A fitted model's guesses for known or invented materials (not simulated directly).

Crystal, Space group, System, Functional, Defect formation energy E_form of a closely spaced antisite pair [eV]
BeGeAs2, I-42d, "Be and Ge on each other's sites, charge: 0", ML-DFT-r2SCAN, 0.9